Neural-network predictions (not calculations)

Within ML-r2SCAN+rVV10, BaYTe4 in #12 is found to have a bulk modulus B0 of 37.3 GPa. Ca3Mn8In3Rh4 in #217 was studied in ML-r2SCAN meta-GGA, where its bulk modulus B0 equals 80 GPa. sodium iodate in #160 was studied in ML-r2SCAN meta-GGA, where its bulk modulus B0 equals 32.3 GPa. Within ML-r2SCAN+U, Ti8Nb3SbO26 in #10 is found to have a bulk modulus B0 of 185 GPa.